Rb3ScO3 (space group C2/m) by ML-r2SCAN+U (remark: without LO-TO splitting) => highest zone-center phonon frequency 636 cm-1
(001) Cs3Sb2Tl surface (space group C2/m), from the bulk band edges by ML-hybrid DFT (HSE06) => ionization energy 2.35 eV
(110) silver gallium sulfide surface (space group I-42d) by ML-r2SCAN+rVV10 => ionization energy 6.24 eV
monolayer SnO/Au(100) by ML-r2SCAN+rVV10 => unrelaxed work of separation 1.31 J/m²
(031) olivine lithium manganese phosphate surface by ML-r2SCAN+U => surface energy 0.83 J/m2
MgO6SeZn2 (space group C2/c) by ML-DFT (r2SCAN) (remark: without LO-TO splitting) => highest zone-center phonon frequency 749 cm-1
(010) MnO12Sn3Sr4 surface (space group Pmmn), from the bulk band edges by ML-hybrid DFT (HSE06) => ionization energy 6.51 eV
KSb (space group P2_1/c) by ML-r2SCAN+rVV10 => hole mass 1.72 m_e
Ca3Co12Pd7Pt3Si3 (space group Cmcm) by ML-DFT (r2SCAN) => plasma frequency 2.92 eV
In2Mn4O19P3Sb2 (space group P-42m) by ML-r2SCAN+U and HSE06 => static dielectric constant 11.4
CrSnPd14Rh5W (space group I-4) by ML-DFT (r2SCAN) => shear modulus 74 GPa
boron nitride (space group P6_3mc), Fe-on-B substitution by ML-DD-RSH-CAM (remark: further charges may be stable) => transition level above valence band (0/-1) 3.81 eV
orthorhombic SrHfO3(010) grown on tetragonal BaCu2O2(100) by ML-r2SCAN+rVV10 with HSE06 band edges => valence offset (film less substrate) -1.55 eV
Ba3O8P2 (space group C2/c) by ML-DFT (r2SCAN) => static dielectric constant 11.1
(11-23) silver orthoborate surface (space group R-3c) by ML-DFT (r2SCAN) => surface energy 0.50 J/m2
Te5TlZr4 (space group P-6m2) by ML-r2SCAN+D4 => formation energy -0.93 eV/atom